Machine-learning estimates, not calculations

orthorhombic NiSi, migration of the W(Ni)–V(Ni) pair
functional: ML-predicted DFT-r2SCAN
migration barrier: 2.68 eV

Sc2O3 [Ia-3], Lu migration by the interstitial mechanism, bixbyite, charge +1
functional: surrogate DFT-HSE06
migration barrier: 2.07 eV

garnet Y3Al5O12, interstitial Ru diffusion, q=0
functional: surrogate DFT-r2SCAN
migration barrier: 0.94 eV

3C-SiC, migration of the Ta(C)–V(C) pair, q=+4
functional: estimated DFT-HSE06
migration barrier: 5.34 eV